Fe2 Hf1 N11 Ti7 (#8) | ML-DFT-r2SCAN | modulus of rigidity (G) 145 GPa